ML estimates for real and hypothetical materials.

Formula, Space group, System, Functional, Specific surface energy [J m-2]
Sr5Nb2O10, Cmc2_1, (010) surface, ML-r²SCAN, 0.80
Cs2RbVO4, P2_1/m, (011) surface, ML-r²SCAN, 0.25
Pb2SeO, P2_1, (001) surface, ML-r2SCAN+rVV10, 0.28
SiOTe, C2/m, (101) surface, ML-r2SCAN+rVV10, 0.17